formula	method	remark	work of separation W$_{sep}$ [J m⁻²]
Co(0001) on CaMoO$_{4}$(001) (scheelite type)	ML-r2SCAN+rVV10	this method failed a lab check	0.88
AgMg(110) on NaCl(001) (rock salt structure)	ML-r2SCAN+rVV10	this method failed a lab check	0.28
Ag(001) on TaC(110) (rock salt type)	ML-r2SCAN+rVV10	this method failed a lab check	2.54
TiN(001) on Sc-terminated ScB$_{2}$(11$\bar{2}$1) (aluminium diboride type)	ML-r2SCAN+rVV10	this method failed a lab check	1.59
Cd(0001) on RhSi(110) (FeSi structure)	ML-r2SCAN+rVV10	this method failed a lab check	1.49
Ca(001) on Mo-ended Mo3Si(001) (A15 structure)	ML-r2SCAN+rVV10	this method failed a lab check	2.10
Bi(0001) on V$_{2}$C(111) (ζ-Fe2N type)	ML-r2SCAN+rVV10	this method failed a lab check	1.81
Ru(0001) on MgWO$_{4}$($\bar{1}$11) (wolframite type)	ML-r2SCAN+rVV10	this method failed a lab check	1.32
Ag(001) on Sn-terminated SrSnO$_{3}$(010) (orthorhombic perovskite type)	ML-r2SCAN+rVV10	this method failed a lab check	1.27
Ir(001) on Mo-ended Mo3Si(110) (A15 structure)	ML-r2SCAN+rVV10	this method failed a lab check	5.74
K(110) on YF$_{3}$(001) (β-YF3 type)	ML-r2SCAN+rVV10	this method failed a lab check	0.53
Pt$_{3}$Sn(111) on RuO$_{2}$(101) (rutile type)	ML-r2SCAN+rVV10	this method failed a lab check	1.76
Li(110) on YPO$_{4}$(100) (zircon type)	ML-r2SCAN+rVV10	this method failed a lab check	0.85
Cu(111) on PbF$_{2}$(111) (fluorite type)	ML-r2SCAN+rVV10	this method failed a lab check	0.65
W(110) on Hf-terminated SrHfO$_{3}$(101) (orthorhombic perovskite type)	ML-r2SCAN+rVV10	this method failed a lab check	1.88
Ce(001) on ThO$_{2}$(111) (fluorite type)	ML-r2SCAN+rVV10	this method failed a lab check	1.22
Sn(100) on Al-terminated Ti$_{2}$AlC(0001) (211 MAX type)	ML-r2SCAN+rVV10	this method failed a lab check	1.46
Ga(010) on Al$_{2}$O$_{3}$(11$\bar{2}$0) (corundum structure)	ML-r2SCAN+rVV10	this method failed a lab check	0.91
Pb(001) on BaO-terminated BaZrO$_{3}$(001) (cubic perovskite type)	ML-r2SCAN+rVV10	this method failed a lab check	0.44
Ni(001) on Si-terminated V$_{3}$Si(111) (A15 type)	ML-r2SCAN+rVV10	this method failed a lab check	4.57
Mo(110) on ZrO$_{2}$($\bar{1}$11) (baddeleyite structure)	ML-r2SCAN+rVV10	this method failed a lab check	1.85
Ta(110) on W$_{2}$C(111) (ζ-Fe2N type)	ML-r2SCAN+rVV10	this method failed a lab check	4.61
RuAl(110) on CaMoO$_{4}$(112) (scheelite type)	ML-r2SCAN+rVV10	this method failed a lab check	0.93
CuZn(110) on TaN-ended Ta2N(−12−11) (ε-Fe2N structure)	ML-r2SCAN+rVV10	this method failed a lab check	3.15